tetragonal ErSeF (P4/nmm, No. 129), pair of F_Se and Se_F antisite defects, charge: 0 by ML-r²SCAN → close anti-site pair energy 2.71 eV
tetragonal Sr2ThGe4O12 (P4/nbm, No. 125), pair of Sr_Ge and Ge_Sr antisite defects, charge: 0 by ML-r²SCAN → close anti-site pair energy 4.86 eV
trigonal Au2Ga3 (P-3m1, No. 164), pair of Ga_Au and Au_Ga antisite defects, charge: 0 by ML-r²SCAN → close anti-site pair energy 0.69 eV
tetragonal Ce4MgN5 (I4/m, No. 87), pair of Ce_Mg and Mg_Ce antisite defects, charge: 0 by ML-r²SCAN → close anti-site pair energy 0.06 eV